Surrogate-model predictions (not simulated directly):

ML-DFT (r2SCAN) run on Ca10Ti3Ga5N9 in No. 65, (100) surface finished: work function = 2.88 eV